Surrogate-model predictions

h-boron nitride, silver replacing boron next to a boron-on-nitrogen antisite by ML-HSE06 hybrid DFT => E$_{bind}$ (Ag$_{B}$[+] + B$_{N}$[+] + h⁺ → (Ag$_{B}$–B$_{N}$)[3+], positive if bound) 5.32 eV
β-gallium sesquioxide, aluminum replacing gallium next to nitrogen replacing oxygen by estimated HSE06 hybrid DFT => E$_{bind}$ (Fermi level in the middle of the gap, positive if bound) -0.21 eV
α-aluminum(III) oxide, silicon replacing aluminum next to tantalum replacing aluminum by ML-HSE06 hybrid DFT => E$_{bind}$ (Si$_{Al}$[+] + Ta$_{Al}$[-] → (Si$_{Al}$–Ta$_{Al}$)[0], positive if bound) 1.59 eV
hafnium(IV) oxide (Pca2$_{1}$), sulfur replacing oxygen next to tungsten replacing hafnium by ML-HSE06 hybrid DFT => E$_{bind}$ (S$_{O}$[0] + W$_{Hf}$[6-] → (S$_{O}$–W$_{Hf}$)[6-], positive if bound) 1.1 eV
bixbyite In2O3 (Ia-3), Ca on In's site next to Zn on In's site by estimated HSE06 hybrid DFT => E$_{bind}$ (neutral defects, positive if bound) 1.09 eV
wurtzite aluminium nitride (P6$_{3}$mc), arsenic replacing nitrogen next to calcium replacing aluminum by estimated HSE06 hybrid DFT => E$_{bind}$ (As$_{N}$[0] + Ca$_{Al}$[-] → (As$_{N}$–Ca$_{Al}$)[-], positive if bound) -0.27 eV
ZB indium monophosphide, gallium replacing indium next to selenium replacing phosphorus by estimated HSE06 hybrid DFT => E$_{bind}$ (Ga$_{In}$[0] + Se$_{P}$[+] → (Ga$_{In}$–Se$_{P}$)[+], positive if bound) -0.01 eV
zircon (ZrSiO$_{4}$), indium replacing zirconium next to an interstitial copper atom by surrogate HSE06 hybrid DFT => E$_{bind}$ (In$_{Zr}$[-] + Cu$_{i}$[2+] → (In$_{Zr}$–Cu$_{i}$)[+], positive if bound) 1.11 eV
diamond cubic Si (Fd-3m), Lu on Si's site next to interstitial F by ML-estimated HSE06 hybrid DFT => E$_{bind}$ (Lu$_{Si}$[-] + F$_{i}$[+] → (Lu$_{Si}$–F$_{i}$)[0], positive if bound) 1.23 eV
hafnium zirconate (Pc), calcium replacing hafnium next to magnesium replacing zirconium, an ordered alloy by ML-estimated HSE06 hybrid DFT => E$_{bind}$ (Fermi level at the conduction band minimum, positive if bound) -0.54 eV
hexagonal gallium mononitride, interstitial copper atom next to an interstitial manganese atom by surrogate HSE06 hybrid DFT => E$_{bind}$ (Cu$_{i}$[+] + Mn$_{i}$[+] → (Cu$_{i}$–Mn$_{i}$)[2+], positive if bound) 0.23 eV
4H-carborundum (P6$_{3}$mc), bismuth replacing carbon next to chlorine replacing carbon by surrogate HSE06 hybrid DFT => E$_{bind}$ (Fermi level at the conduction band minimum, positive if bound) 0.32 eV